Machine-learning estimates, not calculations

## monoclinic HfO2 (P21/c), Hf vacancy adjacent to a vacancy left by a missing Hf atom
ML-HSE06 results
binding energy (attraction positive) for v_Hf(-2) + v_Hf(-2) → v_Hf–v_Hf(-4): 1.39 eV